# Machine-learning estimates

Lu2HfSnS6 in Pmc2_1, No. 26 was studied in ML-r2SCAN+rVV10, where its enthalpy of formation equals -1.77 eV atom⁻¹.

Within ML-r2SCAN with hybrid band edges, the 4H-SiC/a-Al0.5Ti0.5O1.5N0.17 interface (remark: a learned potential made the glass; this method failed a lab check) is found to have an electron injection barrier of -0.22 eV.

Within ML-r²SCAN, RbKPdTeO5 in P21/m is found to have an estimated bandgap of 1.94 eV.

Within ML-r²SCAN, glassy Al0.42La0.27Zr0.21Hf0.1O0.845N0.54 (remark: a learned potential made the glass) is found to have an εs of 19.5.

Within ML-PBEsol, Y3ZnGe3 in C2/m, No. 12 is found to have a G of 54 GPa.

Sn and Mn on each other's sites in Mn2NiSn5O13 in C2/m (charge: 0) was studied in ML-r²SCAN, where its swap energy ΔE_swap for two nearby atoms equals 0.40 eV.

Within ML-HSE06 + spin-orbit coupling, the junction between InxGa1−xP (x = 0.875) and Si, pseudomorphic on GaAs(001) (remark: this method failed a lab check) is found to have a VBM of the first layer relative to the second layer of -0.17 eV.

Eu2AsI in R-3m, No. 166 was studied in ML-r²SCAN, where its enthalpy of formation equals -1.67 eV atom⁻¹.